Surrogate-model predictions

With ML-estimated HSE06, we obtain for a complex of a Hf atom occupying a Ga site and Hf at a Ga site in InGaZnO4 (P2/m) (an ordered alloy) a neutral binding energy of -0.07 eV.
With ML-HSE06, we obtain for Ge substituting for Ga immediately neighbouring Nb occupying one Ga site in wurtzite GaN (P63mc) (remark: shallow levels aren't counted) a ε(+3/+2) above the valence band maximum of 1.61 eV.
With ML-HSE06, we obtain for Be on In's site next to a vacancy of In in bixbyite In2O3 (Ia-3) a binding energy (positive if they attract) (Be_In(-1) + v_In(-2) → Be_In–v_In(-3)) of 0.09 eV.
Calculations on a nearest-neighbor pair of Y substituting for Zn and a Si_O substitution in wurtzite ZnO (P63mc) with ML-predicted HSE06 yield a binding energy evaluated at the conduction band's bottom of 0.03 eV.
Calculations on an In_Cd substitution next to Y in place of one Cd atom in zinc-blende CdTe (F-43m) with ML-HSE06 yield a complex binding energy for total charge +2 of -0.22 eV.
With surrogate HSE06, we obtain for a complex of Sb replacing a Zr atom and W on the Hf site in HfZrO4 (Pc) (an ordered alloy) (remark: shallow levels aren't counted) a thermodynamic charge transition level (-1/-2) from the valence band of 4.83 eV.
With ML-HSE06, we obtain for a single W atom replacing Hf next to C at a site normally held by O in monoclinic HfO2 (P21/c) a binding energy when E_F lies at the host's own trapped hole's level of -2.31 eV.
Calculations on substitutional Pt on the Ge site and Be occupying one Ge site on neighbouring sites in diamond-cubic Ge (Fd-3m) with ML-estimated HSE06 yield a complex binding energy with E_F at the valence band's top of 0.72 eV.
With ML-predicted HSE06, we obtain for the +2 state of vacancy-mediated Si_O (V_O partner) in α-Al2O3 a diffusion barrier of 2.77 eV.
Calculations on In_Au–V_Au pair in Au (fcc) with ML-predicted r2SCAN yield a migration enthalpy of 0.79 eV.
With ML-HSE06, we obtain for a C atom occupying an O site paired with Li replacing a Sn atom in alpha-SnO (remark: shallow levels aren't counted) a transition level above valence band (+5/+4) of 0.21 eV.
Calculations on Y_Be bound to a nearest-neighbour Be vacancy with charge -1 in BeO (wurtzite) with ML-predicted r2SCAN yield a kinetic barrier to long-range diffusion of 3.12 eV.
Calculations on a chlorine atom occupying a carbon site next to strontium substituting for silicon in 4H-SiC with estimated HSE06 (remark: shallow levels aren't counted) yield a E(0/-1) − E_VBM of 2.83 eV.
Calculations on the nearest-neighbour configuration of Zr substituting for B and S occupying one N site in cubic BN with ML-HSE06 (remark: shallow levels aren't counted) yield a thermodynamic charge transition level (+1/0) from the valence band of 3.94 eV.
Calculations on F at an interstitial site and substitutional In on the Ga site side by side in beta-Ga2O3 with ML-HSE06 yield an association energy for In_Ga(0) + F_i(0) → In_Ga–F_i(0) of 0.13 eV.
Calculations on the Na_Ti-Na_Ti pair in rutile TiO2 with surrogate HSE06 (remark: shallow levels aren't counted) yield a thermodynamic charge transition level (0/-1) from the valence band of 0.26 eV.